Properties predicted by machine learning (not calculations)

We ran ML-r2SCAN+rVV10 with HSE06 band edges on Fm-3m TiC(100) on Pm-3m RbAu(110) (remark: this method failed a lab check) and found that its electron injection barrier is 0.14 eV.